# Surrogate-model predictions for real and hypothetical materials (not simulated directly)

- GaN (10-10)–V3Pt interface: ML-r2SCAN with HSE06 band edges (remark: this method failed a lab check) electron barrier 0.8 eV
- Mg16O32PoSi7 (P-43m, no. 215): ML-DFT-r2SCAN electronic permittivity 3.0
- Cu2Mo3Rh3Sr4 (Pmmm, no. 47): ML-DFT-r2SCAN bulk modulus 76 GPa
- P63/mmc Zr(10-11) on P63/mmc MoSe2(0001): ML-r2SCAN+rVV10 (remark: this method failed a lab check) work of separation 1.6 J/m²
- Pd9Ag2Au (P4/mmm), (111) surface: ML-DFT-r2SCAN work function 5.0 eV
- O4SeZn5 (I-4, no. 82): ML-DD-RSH-CAM with spin-orbit coupling predicted band gap 2.9 eV
- CoPd7 (100) surface (Fm-3m, no. 225): ML-DFT-r2SCAN work function 4.8 eV
- ordered Hf0.25Zr0.75O2 (I-42m, no. 121), point defect Nb_Hf: ML-DFT-HSE06 (remark: further charges may be stable) transition level above valence band (0/-1) 4.4 eV
- CMnY (P4/nmm, no. 129): ML-r2SCAN+rVV10 shear modulus 64 GPa
- Ge2S2SeTe (P-4m2, no. 115), at 300 K: ML-r2SCAN+rVV10 isotopically pure lattice thermal conductivity 7 W/(m K)
- amorphous N89La11 oxide: ML-r2SCAN+rVV10 (remark: a learned potential made the glass) Young's modulus 39 GPa
- Li7Ag2As3 (P63cm), interstitial H: an ML model of the study of a defect (r2SCAN+rVV10, against HSE06's band edges) (remark: further charges may be stable) defect's formation energy in mid-gap, under the growth that favours it 1.2 eV